{"formula": "C28H34N4", "sg": "P-1, triclinic", "case": "temp. 300 K", "xc": "ML-r2SCAN+rVV10", "monoisotopic lattice thermal conductivity [W/(m·K)]": 1.69}